cadmium metavanadate [#2] | ML-DFT-r2SCAN | electron effective mass m_n* (density of states) 8.4 m_e
Si3H10FO3S [#2] | ML-r²SCAN+rVV10 | electron effective mass m_n* (density of states) 1.77 m_e